# ML estimates for possibly hypothetical materials (not simulated directly)

We ran ML-r2SCAN on NaBiNiWO6 (space group Pc) and found that its K is 124 GPa.
When Y3Rh7Ge4 (space group C2/m) is calculated with ML-r2SCAN, the K is 159 GPa.
When La<sub>21</sub>Y<sub>2</sub>CoNi<sub>33</sub> (space group #44) is calculated with ML-r2SCAN, the K is 77 GPa.
We ran ML-r2SCAN on Mo<sub>2</sub>AsP (space group #44) and found that its K is 202 GPa.
When RhI<sub>3</sub> (space group #12) is calculated with ML-r2SCAN+rVV10, the K is 19 GPa.
When GaMgTi(PO<sub>4</sub>)<sub>3</sub> (space group #161) is calculated with ML-r2SCAN, the K is 141 GPa.
We ran ML-r2SCAN on NaTl<sub>3</sub>W<sub>2</sub>O<sub>8</sub> (space group #164) and found that its K is 32 GPa.
We ran ML-r2SCAN on Au<sub>3</sub>Si<sub>4</sub> (space group #71) and found that its K is 108 GPa.
We ran ML-r2SCAN on Sr<sub>2</sub>ScPt<sub>3</sub>Ge<sub>4</sub> (space group #2) and found that its K is 93 GPa.
We ran ML-r2SCAN on AlPdAgGa (space group #216) and found that its K is 134 GPa.
We ran ML-r2SCAN on Fe<sub>2</sub>PdAuSi<sub>2</sub> (space group #99) and found that its K is 163 GPa.
When Sc<sub>3</sub>Mg<sub>3</sub>ZnAl<sub>2</sub> (space group #189) is calculated with ML-r2SCAN, the K is 65 GPa.